{"compound": "Zr5Si3 on SiGe(110)", "method": "ML-r²SCAN with HSE06 band edges", "remark": "this method failed a lab check", "electron barrier [eV]": 0.55}
{"compound": "monolayer PtS₂ supported on Re (10-10)", "method": "ML-r²SCAN+rVV10 with HSE06 band edges", "remark": "this method failed a lab check", "electron barrier [eV]": 1.82}
{"compound": "monoclinic AuCo₃B₂", "space_group": "C2/m", "method": "ML-r2SCAN", "phonon-limited resistivity at 300 K [μΩ cm]": 27.5}
{"compound": "glassy Hf₀.₆Zr₀.₃₄Nb₀.₀₆O₁.₆₁N₀.₂₈", "method": "ML-r²SCAN+rVV10", "remark": "a learned potential made the glass", "density [g/cm³]": 8.01}
{"compound": "rhombohedral K₃Al₂Ga₃Ag₆F₂₄", "space_group": "R-3", "method": "ML-HSE06", "estimated band gap [eV]": 4.18}
{"compound": "amorphous As63Te37", "method": "ML-HSE06", "remark": "a learned potential made the glass", "estimated gap without tail states [eV]": 1.40}
{"compound": "InₓGa₁₋ₓAs (x = 0.4375)/InₓGa₁₋ₓAs (x = 0.125) interface grown on GaAs(110)", "method": "ML-HSE06+SOC", "remark": "this method failed a lab check", "hole barrier from the first layer into the second [eV]": 0.13}
{"compound": "amorphous As8Ga9Te83", "method": "ML-HSE06", "remark": "a learned potential made the glass", "estimated gap without tail states [eV]": 1.19}
{"compound": "P-3m1 PtSe₂ (0001) deposited on F-43m InP (100), fit 2", "method": "ML-r²SCAN+rVV10", "remark": "this method failed a lab check", "work of separation [J/m²]": 0.46}
{"compound": "F11H16O3", "space_group": "C2221", "method": "ML-r²SCAN+rVV10", "electron effective mass [electron masses]": 1.19}
{"compound": "trigonal CaSc₂Si₃O₁₀", "space_group": "P3", "system": "Ca_Sc + Sc_Ca antisite pair, charge: 0", "method": "ML-r2SCAN", "energy to exchange two nearby atoms [eV]": 1.37}
{"compound": "Pd5B2 on 6H-SiC(000-1)", "method": "ML-r²SCAN with HSE06 band edges", "remark": "this method failed a lab check", "electron barrier [eV]": 0.98}
{"compound": "orthorhombic ScI₂Br", "space_group": "Cmcm", "system": "(021) facet", "method": "ML-r²SCAN+rVV10", "ionization energy [eV]": 6.51}
{"compound": "hexagonal ZrRh₂", "space_group": "P6₃/mmc", "system": "(11-20) facet", "method": "ML-r2SCAN", "work function [eV]": 4.22}
{"compound": "triclinic LiMoS₂", "space_group": "P-1", "system": "neutral V_S, S-rich growth conditions", "method": "ML-r2SCAN", "formation energy [eV]": 3.31}
{"compound": "tetragonal Lu₆ScCr₃O₁₄", "space_group": "P4/mmm", "method": "ML-r²SCANh", "electronic permittivity": 4.60}
{"compound": "orthorhombic CaGe", "space_group": "Cmcm", "system": "(100) facet", "method": "ML-r2SCAN", "work function [eV]": 3.21}
{"compound": "tetragonal CsRa₃Na₂Li₃H₁₂", "space_group": "I4/mmm", "method": "ML-r2SCAN", "formation energy [eV per atom]": -0.42}
{"compound": "Ti9Zn3C4O2", "space_group": "P3m1", "method": "ML-r2SCAN", "phonon-limited resistivity at 300 K [μΩ cm]": 61}
{"compound": "rhombohedral SrNiCuGa", "space_group": "R3m", "system": "(02-21) facet", "method": "ML-r2SCAN", "adsorption energy of F by r2SCAN [eV]": -2.53}
{"compound": "orthorhombic La₂AuSn", "space_group": "Amm2", "system": "neutral V_Au, Au-rich growth conditions", "method": "ML-r2SCAN", "formation energy [eV]": 1.99}
{"compound": "trigonal Fe₇Al₂", "space_group": "P-3m1", "system": "(01-12) facet", "method": "ML-r2SCAN", "surface energy [J/m²]": 2.32}
{"compound": "rhombohedral InAl(ScO₃)₂", "space_group": "R-3", "system": "neutral V_O, O-rich growth conditions", "method": "ML-r2SCAN", "formation energy [eV]": 5.25}
{"compound": "tetragonal Lu₂Y₂TiCo₃C₄", "space_group": "P-4m2", "method": "ML-r2SCAN", "bulk modulus [GPa]": 132}
{"compound": "monolayer α-In₂Se₃ (tetrahedral In down) supported on CoSi₂ (110)", "method": "ML-r²SCAN+rVV10", "unrelaxed work of separation [J/m²]": 0.82}
{"compound": "C13H13Cl2NO", "space_group": "P21", "method": "ML-r²SCAN+rVV10", "bulk modulus [GPa]": 11.6}
{"compound": "trigonal BaLaMgZn₄P₅", "space_group": "P-3m1", "system": "Zn_Mg + Mg_Zn antisite pair, charge: 0", "method": "ML-r2SCAN", "energy to exchange two nearby atoms [eV]": 1.30}
{"compound": "Rb2SnTe4", "space_group": "P21/m", "system": "(20-1) surface, from the bulk band edges", "method": "ML-HSE06", "ionization energy [eV]": 4.45}
{"compound": "monoclinic zirconium titanate", "space_group": "P2/c", "system": "Nb_Zr", "method": "ML-DD-RSH-CAM", "remark": "further charges may be stable", "transition level above valence band (+1/0) [eV]": 3.77}
{"compound": "orthorhombic HgCd₂Te₂Se", "space_group": "Cmc2₁", "system": "Hᵢ, defect formation energy minimized over growth conditions", "method": "ML-r²SCAN+rVV10 with HSE06 band edges", "remark": "further charges may be stable", "formation energy with Fermi level in mid gap [eV]": 1.37}
{"compound": "tetragonal Mg₂Cd₃TeS₄", "space_group": "I-4m2", "system": "Sb_Te", "method": "an ML model of the study of a defect (r²SCAN+rVV10, against HSE06's band edges)", "remark": "further charges may be stable", "defect's formation energy in mid-gap, under the growth that favours it [eV]": 0.80}
{"compound": "C14H24N6Rb2", "space_group": "P-1", "method": "ML-r²SCAN+rVV10", "electron effective mass [electron masses]": 4.0}